| formula | space group | functional | effective mass (holes) [m₀] |
|---|---|---|---|
| Tl₈NiPt₃S₈ | Immm | ML-r2SCAN+rVV10 | 0.82 |
| Cs₄Cr₂S₅ | P1̄ | ML-r2SCAN+rVV10 | 14.0 |